Surrogate-model predictions

At the ML-r²SCAN+rVV10 level, a cubic rhodium silicide (111)/rhombohedral antimony telluride (0001) stack (remark: this method failed a lab check: work of separation) shows a separation work of 1.3 J/m².
At the ML-r²SCAN+rVV10 level, a hexagonal nickel arsenide (10-10)/cubic tantalum(100) stack shows a separation work of 3.87 J/m².
According to ML-r²SCAN+rVV10, a cubic Cu3Au(100)/tetragonal hafnium dihydride (112) stack has a separation work of 2.63 J/m².
According to ML-r²SCAN+rVV10, Fddd Sc2Se3(001) on Cc Ga2Se3(010) has a separation work of 1.02 J/m².
At the ML-r²SCAN+rVV10 level, a monoclinic magnesium metagermanate (110)/rhombohedral Ca2PI(0001) stack shows a separation work of 0.25 J/m².
According to ML-r²SCAN+rVV10, a hexagonal InGaO3(10-12)/cubic MgSe2(100) stack has a separation work of 1.15 J/m².
According to ML-r²SCAN+rVV10, Pnma IrSi(010) on P21/m V2O5(001) (remark: this method failed a lab check: work of separation) has a separation work of 1.66 J/m².
At the ML-r²SCAN+rVV10 level, a hexagonal vanadium diboride (10-12)/cubic LiGa(110) stack shows a separation work of 2.77 J/m².
At the ML-r²SCAN+rVV10 level, a tetragonal pentatungsten trisilicide (110)/hexagonal palladium monotelluride (10-10) stack shows a separation work of 2.64 J/m².
At the ML-r²SCAN+rVV10 level, a hexagonal cadmium(0001)/cubic nickel disilicide (111) stack shows a separation work of 1.26 J/m².
At the ML-r²SCAN+rVV10 level, an orthorhombic Te2SO7(010)/cubic rubidium auride (110) stack shows a separation work of 0.41 J/m².
At the ML-r²SCAN+rVV10 level, a tetragonal diplatinum silicide (101)/hexagonal Hf5Si3(0001) stack shows a separation work of 3.91 J/m².
According to ML-r²SCAN+rVV10, a tetragonal tin(100)/cubic copper niobium selenide (110) stack (remark: this method failed a lab check: work of separation) has a separation work of 0.72 J/m².
According to ML-r²SCAN+rVV10, a tetragonal ruthenium dioxide (110)/hexagonal titanium diboride (10-12) stack has a separation work of 5.09 J/m².
At the ML-r²SCAN+rVV10 level, P63/mmc Dy(10-11) on P-3m1 SrZn2As2(0001) (remark: this method failed a lab check: work of separation) shows a separation work of 2.11 J/m².
According to ML-r²SCAN+rVV10, P-6m2 MoP(10-10) on I-42d CdSnP2(110) (remark: this method failed a lab check: work of separation) has a separation work of 1.19 J/m².